{"formula": "Zn2Au4Sc", "sg": "I4/mmm", "xc": "ML-r²SCAN", "ε2 at 0.75 eV excluding the intraband (Drude) term": 43.0}
{"formula": "hydrogen", "sg": "Cmce", "xc": "ML-r2SCAN+rVV10", "average sound velocity [km s⁻¹]": 3.51}